Os$_4$P$_{12}$Sr (Im-3, #204) / ML-r2SCAN / G: 113 GPa
Sr3Cr2Se (P-3m1) / ML-r²SCAN+rVV10 / G: 15 GPa